# Surrogate-model predictions for known or invented materials

Crystal, Functional, Remark, Static dielectric constant
a-(Al2O3)0.315(CaO)0.462(P2O5)0.223, ML-r²SCAN, a learned potential made the glass, 8
a-(B2O3)0.437(SiO2)0.413(Al2O3)0.151, ML-r²SCAN, a learned potential made the glass, 4.0
amorphous S65Si23Ti12 oxide, ML-r²SCAN, a learned potential made the glass, 6.8
a-Ge46Si18Se36, ML-r²SCAN, a learned potential made the glass, 16